## InAlAs2 in I-42d, #122, C_As, under the most favorable growth conditions for the defect
ML-r²SCAN+rVV10 with HSE06 band edges results
remark: further charges may be stable
E_f(q = -1, EF = E_VBM): 2.64 eV

## Tl2SrSe2 in R-3m, #166, Sc_Tl, under the most favorable growth conditions for the defect
ML-r²SCAN with HSE06 band edges results
remark: further charges may be stable
E_f(q = -1, EF = E_VBM): 3.81 eV

## Ga4SbAs3 in P-43m, O on As's site, in the growth that favours it most
ML-r²SCAN+rVV10 with HSE06 band edges results
remark: further charges may be stable
E_f(q = -1, EF = E_VBM): 2.83 eV

## K5SrTaP4 in Cc, interstitial H, in the growth that favours it most
ML-r²SCAN+rVV10 with HSE06 band edges results
remark: further charges may be stable
E_f(q = -1, EF = E_VBM): 2.26 eV

## Fe2Sn(BO3)2F2 in I4_1/amd, #141, Si_B, under the most favorable growth conditions for the defect
ML-r²SCAN with HSE06 band edges results
remark: further charges may be stable
E_f(q = -1, EF = E_VBM): 5.41 eV

## YCuSe2 in C2/m, #12, Br_Se, under the most favorable growth conditions for the defect
ML-r²SCAN with HSE06 band edges results
remark: further charges may be stable
E_f(q = -1, EF = E_VBM): 4.08 eV

## SrRh2Ge4S6 in Pbca, #61, O_S, under the most favorable growth conditions for the defect
ML-r²SCAN with HSE06 band edges results
remark: further charges may be stable
E_f(q = -1, EF = E_VBM): 2.80 eV

## Al4C3 in R-3m, #166, In_Al, under the most favorable growth conditions for the defect
ML-r²SCAN with HSE06 band edges results
remark: further charges may be stable
E_f(q = -1, EF = E_VBM): 4.24 eV